Machine-learning estimates for known or invented materials

## amorphous 47.3TiO2-18.3Al2O3-34.3SiO2 (mol%)
ML-r2SCAN with HSE06's shift results
remark: a learned potential made the glass; this method failed a lab check
predicted E_Tauc: 4.37 eV

## MoFePt2 (P4/mmm)
ML-r2SCAN results
ħω_p: 4.24 eV